Estimated by a model fitted to DFT

ML-estimated r2SCAN+rVV10 run on R-3m Ca2PI(0001) on I4/mmm Bi2O2Se(103) finished: separation work = 0.2 J/m2
ML-estimated r2SCAN+rVV10 run on Im3̄m Mo(110) on Pmc2₁ ScAlN₂(110) [wurtzite (10-10)] (remark: this method failed a lab check: work of separation) finished: separation work = 2.5 J/m2
ML-estimated r2SCAN+rVV10 run on Fm3̄m ThN(111) on Pna2₁ CdP₂(100) (remark: this method failed a lab check: work of separation) finished: separation work = 1.8 J/m2
ML-estimated r2SCAN+rVV10 run on Fm3̄m BaO(100) on Fm3̄m RbF(100) finished: separation work = 0.7 J/m2
ML-estimated r2SCAN+rVV10 run on P6̄m2 MoP(101̄0) on C2/m TaTe₂(201̄) finished: separation work = 0.6 J/m2
ML-estimated r2SCAN+rVV10 run on P2₁/m TaSe₃(001) on P6₃/mmc TiSe(101̄0) finished: separation work = 0.9 J/m2
ML-estimated r2SCAN+rVV10 run on Pm-3m Ba3SnO(100) on P213 ZrOS(100) (remark: this method failed a lab check: work of separation) finished: separation work = 2.6 J/m2
ML-estimated r2SCAN+rVV10 run on C2/c Bi₂Ti₄O₁₁(100) on Fm3̄m LiBr(100) finished: separation work = 0.3 J/m2
ML-estimated r2SCAN+rVV10 run on P2₁/m HfTe₃(001) on Pnnm InS(010) (remark: this method failed a lab check: work of separation) finished: separation work = 0.3 J/m2
ML-estimated r2SCAN+rVV10 run on P4/mmm MnPd(110) on P63/mmc V2AlC(0001) finished: separation work = 4.2 J/m2
ML-estimated r2SCAN+rVV10 run on Nb(110)/NiSi(111) (remark: this method has passed no lab check, and failed one on pairs that react) finished: ideal work of separation (W_sep) = 4.2 J/m2
ML-estimated r2SCAN+rVV10 run on Pm-3m NbRh3(111) on Pm-3m SrTiO3(100) (remark: this method failed a lab check: work of separation) finished: separation work = 1.9 J/m2
ML-estimated r2SCAN+rVV10 run on P6₃/mmc Zr₃Al₃C₅(0001) on Fm3̄m SrCl₂(111) (remark: this method failed a lab check: work of separation) finished: separation work = 0.5 J/m2
ML-estimated r2SCAN+rVV10 run on P6₃/mmc MnTe(0001) on R3̄m Ge₄As₂Te₇(0001) finished: separation work = 0.3 J/m2
ML-estimated r2SCAN+rVV10 run on Im3̄m Li(110) on P2₁2₁2₁ KAs(001) (remark: this method failed a lab check: work of separation) finished: separation work = 0.4 J/m2
ML-estimated r2SCAN+rVV10 run on I4/mmm WSi₂(110) on Im3̄m Ta(111) finished: separation work = 4.6 J/m2
ML-estimated r2SCAN+rVV10 run on P4/mmm TiAl(110) on Fm3̄m TiC(100) finished: separation work = 2.8 J/m2
ML-estimated r2SCAN+rVV10 run on Fd-3m LuRh2(111) on P-3m1 NiTe2(0001) finished: separation work = 2.3 J/m2
ML-estimated r2SCAN+rVV10 run on Fm-3m Ni(100) on C2/m TiO(20-1) finished: separation work = 3.6 J/m2
ML-estimated r2SCAN+rVV10 run on P6/mmm NbB₂(101̄1) on P6₃/mmc Ti₂AlN(0001) finished: separation work = 4.7 J/m2
ML-estimated r2SCAN+rVV10 run on Fm3̄m PbS(110) on Fd3̄m MgAl₂O₄(100) finished: separation work = 1 J/m2
ML-estimated r2SCAN+rVV10 run on R3̄c LaCuO₃(101̄4) on Fm3̄m SnTe(110) (remark: this method failed a lab check: work of separation) finished: separation work = 1.2 J/m2
ML-estimated r2SCAN+rVV10 run on Im3̄m W(111) on F4̄3m InAs(111)A (remark: this method failed a lab check: work of separation) finished: separation work = 2.9 J/m2
ML-estimated r2SCAN+rVV10 run on F4̄3m AlP(110) on I4̄2d MgGeAs₂(100) finished: separation work = 1 J/m2